# Predictions of a model fitted to DFT for real and hypothetical materials

Diffusion of interstitial La in Al1 La1 O3 (R-3c) (ion charge: 3, path: the easiest) was studied in ML-r²SCAN on a learned potential's paths, where its E_mig equals 0.83 eV.
Within ML-r²SCAN on a learned potential's paths, O migration by the vacancy mechanism in Sc2Rh4S6O3 (R-3) (charge: -2, path: the easiest) is found to have an E_mig of 1.86 eV.
Within ML-HSE06 on a learned potential's paths, Ac migration by the vacancy mechanism in RbAcMo2O8 (P4/nnc) (charge: 3, path: the easiest) is found to have an E_mig of 2.27 eV.
Within ML-HSE06 on a learned potential's paths, diffusion of interstitial Ca in Ca2 O8 Ti3 (P4332) (ion charge: 2, path: the easiest) is found to have an E_mig of 1.41 eV.
Hg migration by the interstitial mechanism in Pd4Hg3Te2 (P-4m2) (path: the easiest) was studied in ML-r²SCAN on a learned potential's paths, where its E_mig equals 0.26 eV.
V(O) migration in Ba2 O9 Pd3 (I23) (path: the easiest) was studied in ML-r²SCAN on a learned potential's paths, where its E_mig equals 1.07 eV.
Te migration by the interstitial mechanism in Be3CdTe4 (P-43m) (path: the easiest) was studied in ML-HSE06 on a learned potential's paths, where its E_mig equals 0.22 eV.
Within ML-r²SCAN on a learned potential's paths, V(La) migration in La2 O3 (Ia-3) (ion charge: 3, path: the easiest) is found to have an E_mig of 2.15 eV.
Within ML-r²SCAN on a learned potential's paths, diffusion of interstitial N in Cr1 N1 Zr2 (Immm) (path: the easiest) is found to have an E_mig of 1.81 eV.
Within ML-r²SCAN+rVV10 on a learned potential's paths, V(Se) migration in As2 S5 Se8 (P-3m1) (path: the easiest) is found to have an E_mig of 0.92 eV.
Diffusion of interstitial Zn in ordered ZnS0.125Se0.875 (F-43m) (ion charge: 2, path: the easiest) was studied in ML-r²SCAN on a learned potential's paths, where its E_mig equals 0.64 eV.
Within ML-HSE06 on a learned potential's paths, diffusion of interstitial Bi in Bi1 Ga1 P2 (P-4m2) (ion charge: 3, path: the easiest) is found to have an E_mig of 0.44 eV.
Within ML-HSE06 on a learned potential's paths, Vac(Mg) migration in Mg1 O6 V2 (C2/m) (ion charge: 2, path: the easiest) is found to have an E_mig of 0.97 eV.
Within ML-r²SCAN+U on a learned potential's paths, O migration by the vacancy mechanism in PtCrO2 (R-3m) (path: the easiest) is found to have an E_mig of 3.86 eV.
Co migration by the vacancy mechanism in Co2B (I4/mcm) (path: the easiest) was studied in ML-r²SCAN on a learned potential's paths, where its E_mig equals 1.53 eV.
Within ML-r²SCAN+rVV10 on a learned potential's paths, Zn migration by the interstitial mechanism in Ca2ZnSb2 (Ibam) (charge: 2, path: the easiest) is found to have an E_mig of 0.63 eV.